* Sn$_{3}$Se$_{6}$S$_{7}$ (I4/mmm), temp. 300 K: ML-r2SCAN+rVV10 isotopically pure lattice thermal conductivity 1.08 W m⁻¹ K⁻¹
* BaMgSnTe3 (P21/m): ML-r2SCAN+rVV10 mean κ$_{lat}$ at 300 K with no phonon–isotope scattering (r2SCAN phonon BTE) 0.82 W m⁻¹ K⁻¹
* GaCrSSe$_{2}$ (C2/m), temp. 300 K: ML-r2SCAN isotopically pure lattice thermal conductivity 12.3 W m⁻¹ K⁻¹
* alpha-trimagnesium dinitride: ML-r2SCAN mean κ$_{lat}$ at 300 K with no phonon–isotope scattering (r2SCAN phonon BTE) 15.7 W m⁻¹ K⁻¹
* HgZnSe$_{2}$ (P$\bar{4}$m2): ML-r2SCAN mean κ$_{lat}$ at 300 K with no phonon–isotope scattering (r2SCAN phonon BTE) 1.40 W m⁻¹ K⁻¹
* lithium metatitanate (I$\bar{4}$2d), temp. 300 K: ML-r2SCAN+U isotopically pure lattice thermal conductivity 9.4 W m⁻¹ K⁻¹
* Nd$_{3}$MgHf$_{3}$SbO$_{14}$ (P3$_{1}$21), temperature: 300: ML-r2SCAN mean κ$_{lat}$ at 300 K with no phonon–isotope scattering (r2SCAN phonon BTE) 1.62 W m⁻¹ K⁻¹
* potassium lanthanum tetrafluoride (P$\bar{6}$2m), temp. 300 K: ML-r2SCAN isotopically pure lattice thermal conductivity 2.58 W m⁻¹ K⁻¹
* Cs$_{7}$KNa$_{8}$Zr$_{4}$Te$_{14}$O$_{2}$ (P4$_{2}$/mcm), temperature: 300: ML-r2SCAN+rVV10 mean κ$_{lat}$ at 300 K with no phonon–isotope scattering (r2SCAN phonon BTE) 0.42 W m⁻¹ K⁻¹
* Bi2Ge4Se7 (Cm): ML-r2SCAN mean κ$_{lat}$ at 300 K with no phonon–isotope scattering (r2SCAN phonon BTE) 1.05 W m⁻¹ K⁻¹
* TmCaScTe$_{4}$ (P2/m), temp. 300 K: ML-r2SCAN+rVV10 isotopically pure lattice thermal conductivity 3.8 W m⁻¹ K⁻¹
* PbHfGe$_{2}$O$_{7}$ (Cmce), temp. 300 K: ML-r2SCAN isotopically pure lattice thermal conductivity 1.96 W m⁻¹ K⁻¹